GaYCaSe$_{4}$ (P2$_{1}$/m) | ML-HSE06 | predicted VBM–CBM gap 1.76 eV
Cr$_{5}$Zn$_{2}$Li$_{4}$O$_{14}$ (P$\bar{4}$2m) | ML-r²SCAN+U (remark: without LO-TO splitting) | top zone-centre optical mode 771 cm-1
GaZr$_{5}$ (131) (Cmmm) | ML-r²SCAN | vacuum work function 4.07 eV
CuSe$_{2}$O$_{7}$ (100) (C2/c) | ML-r²SCAN+U+rVV10 | E$_{surf}$ 0.27 J m⁻²
Hg2CdZnS4 (I-42m), Al on Zn's site | ML-HSE06 (remark: further charges may be stable) | (+1/0) donor level above the valence band 1.36 eV
lanthanum aluminum germanide (I4$_{1}$md), Ge interstitial migration, path: the easiest | ML-r²SCAN on a learned potential's paths | migration energy ΔE$_{m}$ 0.58 eV
CaNiAs2O7 (P-1), (010) surface | an ML model of the study of adsorption in HSE06 (starting from r²SCAN's structures) | adsorption energy E$_{ads}$ of COOH calculated with the HSE06 hybrid functional 0.14 eV
Ca2PtO4 (Pbam) | ML-HSE06 | ε$_{inf}$ 4.48
TiGaSbO$_{6}$ (Fdd2) | ML-r²SCAN+rVV10 | modulus of rigidity (G) 105 GPa
InSiSe3 (P-31m), P on Se's site | ML-HSE06 (remark: further charges may be stable) | (0/-1) acceptor level above the valence band 0.68 eV
MoNbO$_{4}$ (221) (Cmmm), from the bulk band edges | ML-HSE06 | VBM depth below vacuum 5.37 eV
I-42d SiO2(110) on P4/mbm KAlF4(001) | ML-r²SCAN+rVV10 with HSE06 band edges | E$_{v}$(SiO$_{2}$) - E$_{v}$(KAlF$_{4}$) -1.10 eV
non-crystalline Al$_{0.6}$N$_{0.4}$ (mass density 2.510 g cm⁻³) | ML-r²SCAN+rVV10 (remark: a learned potential made the glass) | Young's modulus E 234 GPa
R3c Ag$_{3}$AsSe$_{3}$(11$\bar{2}$0) covered by P6$_{3}$/mmc MoSe$_{2}$(0001) | ML-r²SCAN+rVV10 (remark: this method failed a lab check) | ideal work of separation (W$_{sep}$) 0.32 J m⁻²
amorphous Zr46Fe35Y19 | ML-r²SCAN (remark: a learned potential made the glass) | energy of formation 0.13 eV atom⁻¹
Nb$_{2}$S$_{9}$ (P$\bar{1}$), N$_\text{S}$ center, in the growth that favours it most | ML-r²SCAN+rVV10 with HSE06 band edges (remark: further charges may be stable) | defect formation energy E^f for a mid-gap Fermi level 2.33 eV